# Machine-learning estimates

triclinic Zn4Fe15Ni5Te3O36 (P1) was studied in ML-r²SCAN, where its shear modulus equals 57 GPa.
rhombohedral Cd2In3CrS8 (R-3m) was studied in ML-r²SCAN, where its shear modulus equals 28 GPa.